Estimated by a model fitted to DFT

Formula  Method  Remark  Work of separation [J/m²]
Cd(0001)/FeB-type TiSi(110)  ML-r2SCAN+rVV10  this method has passed no lab check, and failed one on pairs that react  1.4
P6₃/mmc CuS(0001)/I4/mcm Co₂B(101) interface  ML-r2SCAN+rVV10  -  2.5
TiAl(101) on Li2O(111) (antifluorite structure)  ML-r2SCAN+rVV10  this method failed a lab check: a work of adhesion's change between two substrates  0.8
Cmcm ZrSi₂(001)/Im-3m V(110) interface  ML-r2SCAN+rVV10  -  4